Co54Hf23Nb19Ge4 amorphous alloy was studied in ML-r2SCAN (remark: a learned potential made the glass), where its formation energy equals -0.08 eV/atom.
Within ML-r²SCAN+rVV10, monoclinic CeCsLiS3 (space group P21/m) is found to have a formation energy of -1.83 eV/atom.